Tm3Sc3TiGeRu2Rh (P-62m) by ML-DFT-r2SCAN -> cohesive energy with spin-orbit coupling 5.22 eV/atom
Hf₈Nb₁₆Fe₃Bi₆ (No. 71) by ML-DFT-r2SCAN -> cohesive energy with spin-orbit coupling 5.37 eV/atom
Sr₃Pt₈Ag (No. 160) by ML-DFT-r2SCAN -> cohesive energy with spin-orbit coupling 4.82 eV/atom
GdTi₂TaO₈ (No. 18) by ML-DFT-r2SCAN -> cohesive energy with spin-orbit coupling 7.04 eV/atom